Machine-learning estimates, not calculations

Compound  Case  Theory  Remark  (0/2+) charge transition level above the VBM [eV]
ferroelectric orthorhombic hafnium(IV) oxide  Ta_Hf–N_i  surrogate HSE06  shallow levels aren't counted  2.33